Task: estimate the ML-DFT (r2SCAN) result for trigonal TbGeTaO6 in P312 (remark: without LO-TO splitting).
Answer: highest optical phonon frequency at Γ 766 cm^-1

Q: What does ML-r2SCAN+U give for tetragonal Sr3VBiO7 in I4mm (remark: without LO-TO splitting)?
A: The highest optical phonon frequency at Γ is 781 cm^-1.

Task: estimate the ML-DFT (r2SCAN) result for orthorhombic Sr3Sc3In2F19 in Immm (remark: without LO-TO splitting).
Answer: highest optical phonon frequency at Γ 543 cm^-1

Q: What does ML-DFT (r2SCAN) give for triclinic RaZnSi3O8 in P-1 (remark: without LO-TO splitting)?
A: The highest optical phonon frequency at Γ is 1131 cm^-1.

Q: What does ML-r2SCAN+rVV10 give for monoclinic B24SbAs23 in Cc (remark: without LO-TO splitting)?
A: The highest optical phonon frequency at Γ is 792 cm^-1.

Q: What does ML-r2SCAN+rVV10 give for orthorhombic CeOF2 in C2221 (remark: without LO-TO splitting)?
A: The highest optical phonon frequency at Γ is 643 cm^-1.

Q: What does ML-r2SCAN+rVV10 give for monoclinic MnSnTe4 in P2/m (remark: without LO-TO splitting)?
A: The highest optical phonon frequency at Γ is 215 cm^-1.

Task: estimate the ML-DFT (r2SCAN) result for tetragonal Li4CuTiSi2O9 in P4mm (remark: without LO-TO splitting).
Answer: highest optical phonon frequency at Γ 1039 cm^-1

Q: What does ML-r2SCANh give for TiGeWO6 in P1 (remark: without LO-TO splitting)?
A: The highest optical phonon frequency at Γ is 916 cm^-1.

Task: estimate the ML-hybrid DFT (HSE06) result for triclinic In3Al8AsP12 in P1 (remark: without LO-TO splitting).
Answer: highest optical phonon frequency at Γ 453 cm^-1

Q: What does ML-DFT (r2SCAN) give for trigonal Ga4Sc2O9 in P-3c1 (remark: without LO-TO splitting)?
A: The highest optical phonon frequency at Γ is 711 cm^-1.

Task: estimate the ML-r2SCAN+rVV10 result for monoclinic LaY3Se6 in P21/m (remark: without LO-TO splitting).
Answer: highest optical phonon frequency at Γ 235 cm^-1